1. InGa3N4 [Cm], Mg on Ga's site: ML-r2SCAN with HSE06 band edges (remark: further charges may be stable) charge-state transition level (0/−) referenced to the VBM 0.15 eV
2. Na<sub>5</sub>AuO<sub>4</sub> [#12], V<sub>Na</sub>: ML-r2SCAN with HSE06 band edges (remark: further charges may be stable) charge-state transition level (0/−) referenced to the VBM 1.25 eV
3. MoSe<sub>2</sub> [#194], N<sub>Se</sub>: ML-r2SCAN+rVV10 with HSE06 band edges (remark: further charges may be stable) charge-state transition level (0/−) referenced to the VBM 0.28 eV
4. BiInSe<sub>3</sub> [#160], Cr<sub>In</sub>: ML-HSE06 hybrid DFT (remark: further charges may be stable) charge-state transition level (0/−) referenced to the VBM 0.70 eV
5. CdZn7O8 [P3m1], Cs on Cd's site: ML-DD-RSH-CAM (remark: further charges may be stable) charge-state transition level (0/−) referenced to the VBM 1.84 eV
6. Li<sub>4</sub>SrBi<sub>2</sub> [#166], Bi<sub>Li</sub>: ML-DD-RSH-CAM (remark: further charges may be stable) charge-state transition level (0/−) referenced to the VBM 0.80 eV
7. Y3AlAs4 [P-43m], C on As's site: ML-r2SCAN+rVV10 with HSE06 band edges (remark: further charges may be stable) charge-state transition level (0/−) referenced to the VBM 0.13 eV
8. Li<sub>4</sub>BaP<sub>2</sub> [#166], Ba<sub>Li</sub>: ML-r2SCAN+rVV10 with HSE06 band edges (remark: further charges may be stable) charge-state transition level (0/−) referenced to the VBM 1.57 eV
9. Cu<sub>2</sub>CdGeSe<sub>3</sub>S [#8], Li<sub>Cd</sub>: ML-HSE06 hybrid DFT (remark: further charges may be stable) charge-state transition level (0/−) referenced to the VBM 0.05 eV
10. Ag<sub>2</sub>In<sub>2</sub>SeS<sub>3</sub> [#5], Cr<sub>S</sub>: ML-HSE06 hybrid DFT (remark: further charges may be stable) charge-state transition level (0/−) referenced to the VBM 1.22 eV
11. Mo<sub>2</sub>Se<sub>3</sub>S [#156], Se<sub>Mo</sub>: ML-HSE06 hybrid DFT (remark: further charges may be stable) charge-state transition level (0/−) referenced to the VBM 0.76 eV
12. C22H17N [C2], B on H's site: ML-HSE06 hybrid DFT (remark: further charges may be stable) charge-state transition level (0/−) referenced to the VBM 2.88 eV
13. KAgO [I4/mmm], N on O's site: ML-r2SCAN+rVV10 with HSE06 band edges (remark: further charges may be stable) charge-state transition level (0/−) referenced to the VBM 2.36 eV
14. AlSiO<sub>3</sub> [#162], Co<sub>O</sub>: ML-r2SCAN with HSE06 band edges (remark: further charges may be stable) charge-state transition level (0/−) referenced to the VBM 3.82 eV
15. Cu<sub>2</sub>ZnSiSe<sub>2</sub>S<sub>2</sub> [#5], N<sub>Se</sub>: ML-HSE06 hybrid DFT (remark: further charges may be stable) charge-state transition level (0/−) referenced to the VBM 0.39 eV
16. CaTi<sub>2</sub>O<sub>5</sub> [#55], H<sub>i</sub>: ML-r2SCAN with HSE06 band edges (remark: further charges may be stable) charge-state transition level (0/−) referenced to the VBM 4.04 eV